ML estimates for known or invented materials (not first-principles results):

Calculations on Pt(111) on top of rutile-structured TiO2(110) with ML-r2SCAN+rVV10 with HSE06 band edges yield a ΦBn of 0.74 eV.